{"compound": "Sr5SeS4", "space_group": "C2/m", "system": "at 300 K", "method": "ML-DFT (r2SCAN)", "isochoric heat capacity [MJ/(m³ K)]": 1.4}
{"compound": "Lu2Mn12P7", "space_group": "P-6", "method": "ML-DFT (r2SCAN)", "hydrostatic bulk modulus [GPa]": 93}
{"compound": "Cr2Rh5Mo", "space_group": "Amm2", "method": "ML-DFT (r2SCAN)", "largest spin moment within a sphere [μB]": 2.6}
{"compound": "Ta6Te14MoWSe2", "space_group": "P2/m", "method": "ML-r²SCAN+rVV10", "elastic constant (C13) [GPa]": 15}
{"compound": "RuAl(110) on W-ended W2B(001) (CuAl2 structure)", "method": "ML-r²SCAN+rVV10", "spacing [Å]": 2.2}
{"compound": "Sc5Sb3S", "space_group": "P63/mcm", "method": "ML-r²SCAN+rVV10", "cohesive energy with spin-orbit coupling [eV/atom]": 4.9}
{"compound": "C17Be10F4N2", "space_group": "P-1", "method": "ML-r²SCAN+rVV10 shifted to the HSE06 gap", "predicted onset above band gap [eV]": 0.22}
{"compound": "Sc3ZnSn6Ge2", "space_group": "P-31m", "method": "ML-DFT (r2SCAN)", "reflectance (633 nm) [%]": 68}